Machine-learning estimates, not calculations

Si_N–Nᵢ in w-aluminum nitride was studied in ML-HSE06 hybrid DFT, where its association energy (> 0 is attractive) for (Si_N–Nᵢ) (q = -4) formed from Si_N (q = -1) + Nᵢ (q = -3) equals -0.54 eV.

Within ML-estimated HSE06 hybrid DFT, S_N–V_Ga in wurtzite gallium nitride (remark: shallow levels aren't counted) is found to have an ε(-/2-) − Ev of 1.89 eV.